In place of calculations or measurements, all entries below give a machine-learned model's estimate of what the named method would yield. Some random noise has been added.

For the neutral complex binding energy for an interstitial Al atom immediately neighbouring an extra Ag atom between lattice sites in Al2O3 (C2/m), the ML-predicted HSE06 value is about -1.0 eV.
For Sn(100) in contact with Li2O(111) (antifluorite structure) across an interface containing C at a dose of 1.4e15 cm^-2 (remark: not checked against measurements), we find the ML-predicted r2SCAN relaxed work of separation to be about 0.2 J/m².
The ML-predicted r2SCAN value of the segregation energy (energy change on moving the dopant from inside the semiconductor to its most stable interface site) for the H interstitial at the interface that Si(110) forms with Zr5Ge3 (Mn5Si3 type) (remark: an idealized interface) is about -1.4 eV.
The ML-predicted HSE06 neutral complex binding energy for the 1NN complex of a single Ni atom replacing Ge with a substitutional Zr atom in germanium is 1.7 eV.
Density functional theory with ML-predicted HSE06 puts the pair binding energy for W substituting for Si and the P-on-C substitution in adjacent positions in the SiC (P63mc) lattice (remark: all defects neutral) at 2.4 eV.
We consider the Bi_Si substitutional defect at the interface between PtGe2 (CaCl2 type) and Si(001) (remark: an idealized interface), for which the ML-predicted r2SCAN segregation energy (final minus initial energy as the dopant leaves the semiconductor interior for the best interface site) is about -1.73 eV.
For the cluster binding energy (isolated neutral vacancy and dopants minus the neutral cluster) of a cluster of two P and one C substituted next to a vacancy in germanium, ML-predicted HSE06 yields about 2.74 eV.
Here the relaxed work of separation (impurity left on the energetically preferred surface) for Ni(001)/rock salt-type TiN(001) with F at 7.5 atoms per nm² between film and substrate (remark: not checked against measurements) is given by ML-predicted r2SCAN as 0.67 J/m².
With the ML-predicted r2SCAN functional, the solute segregation energy (energy with the dopant at its preferred interface site less that with it in the semiconductor) for the Sb-on-Si substitution located at the Si(001)/CaBi2 boundary (remark: an idealized interface) works out to -1.8 eV.
This section concerns a defect pair in monolayer WS2 with Zn at a site normally held by W next to one S atom adsorbed on the sheet, whose binding energy (separated minus paired, all defects neutral) in ML-predicted HSE06 is 1.55 eV.
ML-predicted HSE06 neutral-state binding energy for As occupying one Ge site and interstitial Fe side by side in SiGe (F-43m): 0.5 eV.
Q: What is the ML-predicted HSE06 pair binding strength (energy by which the neutral pair lies below its separate neutral constituents) for Re on the In sublattice and the Au_i defect side by side in In0.5Ga0.5As, with In and Ga in alternate (001) planes (the real alloy is mostly random)? A: about 0.58 eV.
Estimated pair binding energy for substitutional As on the Te site and a single Mo vacancy on neighbouring sites in monolayer MoTe2 (remark: all defects neutral) (ML-predicted HSE06): 0.4 eV.
For the neutral complex binding energy for Co occupying one Si site as a nearest neighbour of an extra Pd atom between lattice sites in silicon, the ML-predicted HSE06 value is 1.79 eV.
The ML-predicted HSE06 functional places the binding energy (cost of moving the two defects far apart, all species neutral) for the Bi_Mg substitutional defect and the Cr_i defect in adjacent positions in the rock-salt MgO lattice at 2.2 eV.
According to ML-predicted HSE06, the pair binding energy (neutral charge states, negative if unbound) for one Ni atom adsorbed on the sheet paired with one N atom in place of a host Se atom at nearest-neighbour distance in monolayer WSe2 equals 2.3 eV.
